ML-RPBE gives the (010) surface of Sr5Zn4 [C2/m] a ΔE_H (RPBE) of -0.47 eV.

ML-HSE06 with spin–orbit coupling gives MgTe/Hg0.5625Cd0.4375Se on Zn0.4375Cd0.5625Se(001) (remark: this method failed a lab check) a conduction band offset of Hg0.5625Cd0.4375Se with respect to MgTe of -1.58 eV.